{"formula": "C₂₂H₁₈", "sg": "P1̄", "xc": "ML-r2SCAN", "mean linear CTE at 300 K [ppm/K]": 24.1}
{"formula": "La4InGa", "sg": "C2/m", "xc": "ML-r2SCAN, quasi-harmonic to first order", "direction-averaged linear expansion coefficient αL(300 K) computed with the r2SCAN functional [ppm/K]": 12.9}
{"formula": "Si₃Ta₅", "sg": "I4/mcm", "xc": "ML-r2SCAN", "mean linear CTE at 300 K [ppm/K]": 6.1}
{"formula": "B₂Fe₂Ir₃Si₂Y₂", "sg": "C2/m", "xc": "ML-r2SCAN, quasi-harmonic to first order", "direction-averaged linear expansion coefficient αL(300 K) computed with the r2SCAN functional [ppm/K]": 7.5}
{"formula": "PtV₃", "sg": "Pm3̄n", "xc": "ML-r2SCAN", "mean linear CTE at 300 K [ppm/K]": 7.5}
{"formula": "As₂CaHfO₈", "sg": "I4̄m2", "xc": "ML-r2SCAN, quasi-harmonic to first order", "direction-averaged linear expansion coefficient αL(300 K) computed with the r2SCAN functional [ppm/K]": 4.2}
{"formula": "CaGdO₃", "sg": "Ama2", "xc": "ML-r2SCAN+U", "mean linear CTE at 300 K [ppm/K]": 9.7}
{"formula": "L12 MgPt₃", "xc": "ML-r2SCAN, quasi-harmonic to first order", "direction-averaged linear expansion coefficient αL(300 K) computed with the r2SCAN functional [ppm/K]": 10.9}
{"formula": "Al₆GaNi₇Sc₂", "sg": "P3", "xc": "ML-r2SCAN, quasi-harmonic to first order", "direction-averaged linear expansion coefficient αL(300 K) computed with the r2SCAN functional [ppm/K]": 10.8}
{"formula": "MgRhPt2B", "sg": "P4/mmm", "xc": "ML-r2SCAN", "mean linear CTE at 300 K [ppm/K]": 9.2}
{"formula": "Ba₂MgO₃", "sg": "C2/c", "xc": "ML-r2SCAN", "mean linear CTE at 300 K [ppm/K]": 13.2}
{"formula": "O₆PtSr₃Zn", "sg": "R3̄c", "xc": "ML-r2SCAN", "mean linear CTE at 300 K [ppm/K]": 12.8}
{"formula": "Ge₂HgO₇Ru", "sg": "Pmmm", "xc": "ML-r2SCAN", "mean linear CTE at 300 K [ppm/K]": 5.2}
{"formula": "AlNi₄SbZr₂", "sg": "P3̄m1", "xc": "ML-r2SCAN, quasi-harmonic to first order", "direction-averaged linear expansion coefficient αL(300 K) computed with the r2SCAN functional [ppm/K]": 10.0}
{"formula": "W4GaC", "sg": "Pmm2", "xc": "ML-r2SCAN, quasi-harmonic to first order", "direction-averaged linear expansion coefficient αL(300 K) computed with the r2SCAN functional [ppm/K]": 6.0}
{"formula": "Ag₇Hf₃Hg₂Sr₄", "sg": "Fmmm", "xc": "ML-r2SCAN, quasi-harmonic to first order", "direction-averaged linear expansion coefficient αL(300 K) computed with the r2SCAN functional [ppm/K]": 15.7}
{"formula": "B₂V₃", "sg": "P4/mbm", "xc": "ML-r2SCAN", "mean linear CTE at 300 K [ppm/K]": 5.5}
{"formula": "Pa₃Rh₃RuSb₆", "sg": "Cmm2", "xc": "ML-r2SCAN, quasi-harmonic to first order", "direction-averaged linear expansion coefficient αL(300 K) computed with the r2SCAN functional [ppm/K]": 9.4}
{"formula": "B₂₀Be₃Co₂PrSc₁₂", "sg": "Immm", "xc": "ML-r2SCAN, quasi-harmonic to first order", "direction-averaged linear expansion coefficient αL(300 K) computed with the r2SCAN functional [ppm/K]": 7.3}
{"formula": "Ag₂NiRb₂Sn₇Zn", "sg": "F4̄3m", "xc": "ML-r2SCAN, quasi-harmonic to first order", "direction-averaged linear expansion coefficient αL(300 K) computed with the r2SCAN functional [ppm/K]": 20.2}
{"formula": "CoFe₄O₈Zn", "sg": "F4̄3m", "xc": "ML-r2SCAN, quasi-harmonic to first order", "direction-averaged linear expansion coefficient αL(300 K) computed with the r2SCAN functional [ppm/K]": 6.6}
{"formula": "C₆Cu₂Fe₂RhY₇", "sg": "P4/mmm", "xc": "ML-r2SCAN, quasi-harmonic to first order", "direction-averaged linear expansion coefficient αL(300 K) computed with the r2SCAN functional [ppm/K]": 7.4}
{"formula": "GaInO₈V₂", "sg": "P2₁/m", "xc": "ML-r2SCAN", "mean linear CTE at 300 K [ppm/K]": 7.5}
{"formula": "N₄Ti₃", "sg": "I4̄3d", "xc": "ML-r2SCAN", "mean linear CTE at 300 K [ppm/K]": 9.9}
{"formula": "W4Mo5Cr", "sg": "P4/mmm", "xc": "ML-r2SCAN, quasi-harmonic to first order", "direction-averaged linear expansion coefficient αL(300 K) computed with the r2SCAN functional [ppm/K]": 5.3}
{"formula": "Y3Tm2Mg5Sn5", "sg": "P-62m", "xc": "ML-r2SCAN, quasi-harmonic to first order", "direction-averaged linear expansion coefficient αL(300 K) computed with the r2SCAN functional [ppm/K]": 13.5}
{"formula": "CaAg8Zn4", "sg": "I4/mmm", "xc": "ML-r2SCAN, quasi-harmonic to first order", "direction-averaged linear expansion coefficient αL(300 K) computed with the r2SCAN functional [ppm/K]": 20.3}
{"formula": "IrLa₂Ni₄Sb₃", "sg": "P4̄m2", "xc": "ML-r2SCAN, quasi-harmonic to first order", "direction-averaged linear expansion coefficient αL(300 K) computed with the r2SCAN functional [ppm/K]": 12.6}
{"formula": "BaBeSi", "sg": "P6₃/mmc", "xc": "ML-r2SCAN, quasi-harmonic to first order", "direction-averaged linear expansion coefficient αL(300 K) computed with the r2SCAN functional [ppm/K]": 12.0}
{"formula": "C₂NbTa", "sg": "R3̄m", "xc": "ML-r2SCAN, quasi-harmonic to first order", "direction-averaged linear expansion coefficient αL(300 K) computed with the r2SCAN functional [ppm/K]": 6.3}
{"formula": "AgF₆FeRb₂", "sg": "Fm3̄m", "xc": "ML-r2SCAN, quasi-harmonic to first order", "direction-averaged linear expansion coefficient αL(300 K) computed with the r2SCAN functional [ppm/K]": 21.9}
{"formula": "Tl7As5", "sg": "Cm", "xc": "ML-r2SCAN+rVV10, quasi-harmonic to first order", "direction-averaged linear expansion coefficient αL(300 K) computed with the r2SCAN functional [ppm/K]": 17.0}